Estimated by a model fitted to DFT

Task: estimate the ML-estimated r2SCAN+rVV10 result for the YMg(100) (Pm-3m)/V3B2(100) (P4/mbm) interface.
Answer: work of separation 3.2 J/m²

Task: estimate the ML-estimated r2SCAN+rVV10 result for the In(101) (I4/mmm)/NbAs(001) (I41md) interface.
Answer: work of separation 2.91 J/m²